Estimates, from a fitted model

# ML-estimated formation enthalpy [eV/atom]; ML-estimated elastic modulus [GPa]; ML-estimated polycrystalline shear modulus [gigapascals]
HNi2O5P -1.79 133 52
Pa-3 Sn(MoO3)2 -1.95 223 85
Cd3Yb (#63) -0.31 63 24.1
N2V -0.56 453 187
Ir2Rb 0.19 93 34.4
H2INaO2 -1.09 23.3 9.1
Sc3Te4 -1.42 75 30.3
Br2Se5Zn6 -0.89 51 19.3
GdPd13 -0.21 136 49.1
DyH4 -0.49 111 46.8
O3Y -2.52 146 56
Co2Gd3 -0.16 54 21.1
YbSi2 -0.55 127 50.0
CuGe2 0.02 104 39.4
CeO3Pr -3.76 147 55
BBrSe -0.34 17.5 6.9
Pnnm CuI2 -0.22 24.1 9.1
KP5 -0.26 23.6 9.3
HfAl1.21Zn1.79 -0.43 183 74
La2O5Te2Ti2 -2.97 87 34.3
P2Sr3 -1.20 54 21.4
F3KSr -3.69 57 22.8
Br6CoNa2 -1.10 15.8 6.0
Ga2Ge2O7 -2.07 152 56
MnPd4 -0.24 154 55
Na4Ni3Mo5O20 -1.93 77 30.2
Ag0.85Ge0.15 (#194) 0.02 77 25.4
RbAg2Se2 -0.57 31.8 12.0
CrPt7 -0.11 226 84
Al0.01Pb0.99Te (#225) -0.36 59 23.0
H2NTi -0.73 177 71
ordered La2Te2.8S0.2 -1.83 65 25.6